Machine-learning estimates, not calculations

monoclinic ZrO2 [P21/c], Cu on Zr's site next to a vacancy of Zr | ML-estimated hybrid DFT (HSE06) | E<sub>bind</sub> for Cu<sub>Zr</sub>′ + V<sub>Zr</sub><sup>×</sup> -> (Cu<sub>Zr</sub>-V<sub>Zr</sub>)′ (energy released on pairing): 1.17 eV
wurtzite aluminum nitride, Ta interstitial migration, charge state +3 | ML-estimated DFT (r2SCAN) | migration barrier: 1.75 eV
wurtzite gallium nitride, Zr interstitial migration, charge state +4 | ML-predicted DFT (r2SCAN) | migration barrier: 1.74 eV
monoclinic hafnium oxide, K-Ta pair (K<sub>i</sub>–Ta<sub>Hf</sub>) | estimated hybrid DFT (HSE06) | E<sub>bind</sub> for Ta<sub>Hf</sub><sup>•</sup> + K<sub>i</sub><sup>•</sup> -> (Ta<sub>Hf</sub>-K<sub>i</sub>)<sup>••</sup> (energy released on pairing): -0.09 eV